The following values are all machine-learning estimates of the named functional's results, rather than calculations or measurements. Some random noise has been added.

We consider the V_Mo defect in the first coordination shell of an interstitial Fe atom in bulk 2H-MoS2, for which the estimated HSE06 neutral complex binding energy is 4.3 eV.
For the binding energy (energy released when two neutral defects form a neutral pair) of the product of the Co_i defect falling into the O monovacancy in wurtzite ZnO, estimated HSE06 yields 1.03 eV.
For a single B atom replacing Mo paired with a single Bi atom replacing S at nearest-neighbour distance in monolayer MoS2, we find the estimated HSE06 neutral-pair binding energy (positive when the pair is more stable than its separate neutral parts) to be 1.5 eV.
Within the estimated r2SCAN approximation, the interface segregation energy (referenced to the dopant inside the semiconductor, negative if the best interface site attracts it) for Ti5Ge3 on Ge(001) with a substitutional Si atom at the interface (remark: an idealized interface) takes the value about -0.44 eV.
Using estimated HSE06, we find that the pair dissociation energy (energy needed to split the neutral pair into isolated neutral defects) for a complex of the Fe_Si substitutional defect and Ta substituting for Si at nearest-neighbour separation in Si is about 2.4 eV.
